Properties predicted by machine learning for possibly hypothetical materials (not simulated directly):

[ML-r2SCAN+U] CuV2O6 (copper metavanadate) (No. 12), vanadium–copper anti-site defect pair, charge: 0: close anti-site pair energy = 2.40 eV
[ML-r2SCAN] Zr3PbB5 (zirconium lead boride) (No. 187), (10-13) facet: electron work function = 3.78 eV
[ML-r2SCAN with HSE06 band edges] Ba2SrWO6 (barium strontium tungsten oxide) (No. 148), substitutional fluorine impurity at the oxygen site (FO), in the growth limit that most favours this defect (remark: further charges may be stable): midgap formation energy = -0.78 eV
[ML-r2SCAN+rVV10] Ge22Sb22Te8Se48 glass (remark: a learned potential made the glass): mass density (ρ) = 5.02 g/cm^3